{"formula": "Cs20Pa2Cd3I12Br24", "sg": "Pc, monoclinic", "xc": "ML-r2SCAN+rVV10", "hole mass [m_e]": 12.0}
{"formula": "Mg3TeSe2", "sg": "P-3m1, trigonal", "xc": "ML-r2SCAN+rVV10", "hole mass [m_e]": 0.70}